Surrogate-model predictions

Task: estimate the estimated HSE06 result for Ga on Si's site next to Hf on Si's site in β-Si3N4 (remark: shallow levels aren't counted).
Answer: E(-2/-3) − E_VBM 5.38 eV

Task: estimate the ML-estimated HSE06 result for the nearest-neighbour pair of a single B atom replacing Mg and one I atom in place of a host O atom in rock-salt MgO (remark: shallow levels aren't counted).
Answer: transition level for +1/0 relative to the VBM 5.32 eV